# Machine-learning estimates (not simulated directly)

[ML-r2SCAN+rVV10] monoclinic RbSn2Sb2 (space group C2/m, No. 12): G = 13.2 GPa
[ML-r2SCAN meta-GGA] W3V on amorphous ZrO2 (remark: a learned potential made the glass; this method failed a lab check): metal gate effective work function = 4.01 eV
[ML-r2SCAN meta-GGA] amorphous SiO2/HfO2 with an oxide layer of 50% Na and 50% Sr (remark: a learned potential made the glass; this method failed a lab check; the HfO2 is largely crystalline): threshold voltage shift ΔVth = -1.425 V
[ML-r2SCAN meta-GGA] tetragonal NbVO5 (space group I-4, No. 82): G = 44.5 GPa